Surrogate-model predictions

- In2O3 [Ia-3], Ge migration by the interstitial mechanism, bixbyite, charge +4: ML-predicted hybrid DFT (HSE06) migration barrier 1.58 eV
- CaF2 [Fm-3m], Te migration by the interstitial mechanism, fluorite-type, charge 0: ML-hybrid DFT (HSE06) migration barrier 0.69 eV